Estimates, from a fitted model

Columns: ML-estimated bulk modulus B [GPa]; ML-estimated hardness H [HV]
Sm2ScAsO7 is 148, 900
Sc2PZn5B2 is 107, 791
La0.9Ce0.1P3 is 65, 500
BaMg3SiN4 (space group I41/a) is 111, 1000
KPt3O4 is 166, 745
Na2.5K0.5ScBr6 is 16.1, 75
YTaB8 is 223, 3000
Ca5P3O12.3F0.7H0.025 is 95, 500